{"formula": "ScFe2Al", "sg": "No. 166", "xc": "ML-DFT (r2SCAN)", "N(E_F) [per eV per atom]": 0.562}
{"formula": "Sc6PSe2S3", "sg": "No. 12", "xc": "ML-DFT (r2SCAN)", "N(E_F) [per eV per atom]": 0.424}
{"formula": "YZn3Sn", "sg": "No. 107", "xc": "ML-DFT (r2SCAN)", "N(E_F) [per eV per atom]": 0.207}
{"formula": "FePd3In2", "sg": "C2/c", "xc": "ML-DFT (r2SCAN)", "N(E_F) [per eV per atom]": 0.414}